Estimated by a model fitted to DFT

Within ML-predicted hybrid DFT (HSE06), a vacancy of O next to interstitial Be in HfZrO4 [Pc] (an ordered alloy) (remark: shallow levels aren't counted) is found to have an E(2+/4+) - E$_{VBM}$ of 3.01 eV.

The N$_{O}$-C$_{Zr}$ associate in monoclinic ZrO$_{2}$ was studied in ML-predicted hybrid DFT (HSE06) (remark: shallow levels aren't counted), where its E(1−/3+) - E$_{VBM}$ equals 2.33 eV.

Ba on Si's site next to interstitial Mn in beta-Si3N4 [P63/m] was studied in ML-hybrid DFT (HSE06) (remark: shallow levels aren't counted), where its E(1−/0) - E$_{VBM}$ equals 3 eV.

The H$_{i}$-Sn$_{Al}$ associate in w-AlN was studied in surrogate hybrid DFT (HSE06) (remark: shallow levels aren't counted), where its E(2−/0) - E$_{VBM}$ equals 5.11 eV.

Within surrogate hybrid DFT (HSE06), Ta on Mo's site next to Zr on Mo's site in 2H-MoS2 [P63/mmc] (remark: shallow levels aren't counted) is found to have an E(2−/1−) - E$_{VBM}$ of 0.2 eV.

Within ML-estimated hybrid DFT (HSE06), As on Hf's site next to La on Hf's site in monoclinic HfO2 [P21/c] (remark: shallow levels aren't counted) is found to have an E(4−/2−) - E$_{VBM}$ of 5.03 eV.

The N$_{O}$-Al$_{In}$ associate in InGaZnO$_{4}$ (indium gallium zinc oxide) [P2/m] (ordered alloy phase) was studied in surrogate hybrid DFT (HSE06) (remark: shallow levels aren't counted), where its E(1−/0) - E$_{VBM}$ equals 2.19 eV.

The N$_{O}$-Li$_{Si}$ associate in α-quartz SiO$_{2}$ was studied in ML-hybrid DFT (HSE06) (remark: shallow levels aren't counted), where its E(0/1+) - E$_{VBM}$ equals 2.01 eV.